Surrogate-model predictions

{"formula": "cubic PdCu3(100)/cubic CsHgF3(100) interface", "xc": "surrogate r2SCAN+rVV10", "remark": "this method failed a lab check: work of separation", "work of separation [J/m²]": 2.09}
{"formula": "PbWO4(101)/Rh(111) interface", "xc": "surrogate r2SCAN+rVV10", "remark": "this method failed a lab check: a work of adhesion's change between two substrates", "work of separation [J/m²]": 0.83}
{"formula": "cubic HfRu(100)/4H SiC(10-10) interface", "xc": "surrogate r2SCAN+rVV10", "remark": "this method failed a lab check: work of separation", "work of separation [J/m²]": 4.63}
{"formula": "Al(111) on ReB2(11−20) (rhenium diboride structure)", "xc": "surrogate r2SCAN+rVV10", "remark": "this method has passed no lab check, and failed one on pairs that react", "work of separation [J/m²]": 3.65}
{"formula": "I41/amd Zr9S2(001) on Fm-3m BaTe(100)", "xc": "surrogate r2SCAN+rVV10", "remark": "this method failed a lab check: work of separation", "work of separation [J/m²]": 1.16}
{"formula": "TiSi(001)/Mg(0001) interface", "xc": "surrogate r2SCAN+rVV10", "remark": "this method has passed no lab check, and failed one on pairs that react", "work of separation [J/m²]": 1.65}
{"formula": "hexagonal Zr3Al3C5(0001)/MAX-phase Ti2AlN(0001) interface", "xc": "surrogate r2SCAN+rVV10", "work of separation [J/m²]": 3.84}
{"formula": "P63/mcm Mn5Ge3(10-10) on P21/m TaSe3(001)", "xc": "surrogate r2SCAN+rVV10", "work of separation [J/m²]": 1.01}
{"formula": "cubic Ca(100)/orthorhombic TiGe2(111) interface", "xc": "surrogate r2SCAN+rVV10", "work of separation [J/m²]": 2.18}
{"formula": "P63/mmc LiO(0001) on I-4 InPS4(100)", "xc": "surrogate r2SCAN+rVV10", "work of separation [J/m²]": 0.37}
{"formula": "D0a TaNi3(010)/hexagonal GaS(0001) interface", "xc": "surrogate r2SCAN+rVV10", "remark": "this method failed a lab check: work of separation", "work of separation [J/m²]": 1.67}
{"formula": "P6/mmm LaGa2(0001) on Ibam SiS2(100)", "xc": "surrogate r2SCAN+rVV10", "remark": "this method failed a lab check: work of separation", "work of separation [J/m²]": 1.64}
{"formula": "hexagonal TiB2(10-11)/B2 TiRe(100) interface", "xc": "surrogate r2SCAN+rVV10", "work of separation [J/m²]": 5.06}
{"formula": "tetragonal W5Si3(100)/δ-NbN(100) interface", "xc": "surrogate r2SCAN+rVV10", "work of separation [J/m²]": 2.21}
{"formula": "cubic TiIr3(100)/antiperovskite K3AuO(110) interface", "xc": "surrogate r2SCAN+rVV10", "remark": "this method failed a lab check: work of separation", "work of separation [J/m²]": 0.76}
{"formula": "fcc Pd(111)/hexagonal Ti(10-10) interface", "xc": "surrogate r2SCAN+rVV10", "work of separation [J/m²]": 5.48}
{"formula": "cubic Sc3InN(110)/cubic GaN(110) interface", "xc": "surrogate r2SCAN+rVV10", "remark": "this method failed a lab check: work of separation", "work of separation [J/m²]": 2.69}
{"formula": "cubic La(111)/fcc Th(110) interface", "xc": "surrogate r2SCAN+rVV10", "work of separation [J/m²]": 2.04}
{"formula": "R-3m Bi2Se3(0001) on Fm-3m Rb2PbCl6(111)", "xc": "surrogate r2SCAN+rVV10", "work of separation [J/m²]": 0.22}
{"formula": "Pm-3m HoRh(100) on Pnma TiSi(210)", "xc": "surrogate r2SCAN+rVV10", "work of separation [J/m²]": 3.82}
{"formula": "β′-TaRu(101)/fcc Au(110) interface", "xc": "surrogate r2SCAN+rVV10", "work of separation [J/m²]": 3.34}
{"formula": "cubic LaNi2(111)/cubic Ir(111) interface", "xc": "surrogate r2SCAN+rVV10", "work of separation [J/m²]": 3.74}
{"formula": "LaPO4(001)/Pb(001) interface", "xc": "surrogate r2SCAN+rVV10", "remark": "this method failed a lab check: a work of adhesion's change between two substrates", "work of separation [J/m²]": 0.38}
{"formula": "orthorhombic BaPd(010)/tetragonal Co2B(101) interface", "xc": "surrogate r2SCAN+rVV10", "work of separation [J/m²]": 1.97}
{"formula": "cubic TiRu(110)/cubic FeSi(110) interface", "xc": "surrogate r2SCAN+rVV10", "remark": "this method failed a lab check: work of separation", "work of separation [J/m²]": 4.92}
{"formula": "fcc Co(100)/cubic ZrO2(110) interface", "xc": "surrogate r2SCAN+rVV10", "remark": "this method failed a lab check: work of separation", "work of separation [J/m²]": 1.68}
{"formula": "R-3c CaCO3(0001) on P63/mmc Al5C3N(0001)", "xc": "surrogate r2SCAN+rVV10", "work of separation [J/m²]": 0.72}
{"formula": "trigonal SiO2(10-10)/monoclinic Te2O5(001) interface", "xc": "surrogate r2SCAN+rVV10", "work of separation [J/m²]": 3.34}
{"formula": "P63/mmc Re(0001) on I-42d SiO2(100)", "xc": "surrogate r2SCAN+rVV10", "remark": "this method failed a lab check: work of separation", "work of separation [J/m²]": 2.24}
{"formula": "bcc Na(100)/cubic Ir3Ge7(100) interface", "xc": "surrogate r2SCAN+rVV10", "work of separation [J/m²]": 1.4}
{"formula": "FeB-type ZrGe(001)/hexagonal TaB2(0001) interface", "xc": "surrogate r2SCAN+rVV10", "work of separation [J/m²]": 3.82}
{"formula": "cubic LaMg2(110)/hexagonal Ti5Si3(10-10) interface", "xc": "surrogate r2SCAN+rVV10", "work of separation [J/m²]": 2.47}